Task: estimate the ML-r²SCAN result for Zr<sub>2</sub>Au (I4/mcm).
Answer: reflectivity at 450 nm 55.0 %

Q: What does ML-r2SCAN+rVV10 give for AlRh2S4 (Fd-3m)?
A: The DOS at E<sub>F</sub> is 0.539 per eV per atom.